Bi₂AuLa (P4/nmm, tetragonal) by ML-r2SCAN+rVV10 => largest principal plasma frequency 5.12 eV